Estimates, from a fitted model

Columns: ML-estimated thermal conductivity [W m⁻¹ K⁻¹]; ML-estimated Young's modulus [GPa]
K0.75Na0.25BSe2 = 1.38 20
KAg9Te5 = 0.211 32
Se0.95Te0.05 = 1.01 27
K3LiSe2 = 2.09 29
Ag2MoTeO6 = 0.74 44
Fe(CoS2)2 = 5.3 130
B0.04Na1.941O4.96Si1.941 = 2.74 80
Mg0.58Ga2.42O4 = 9.7 160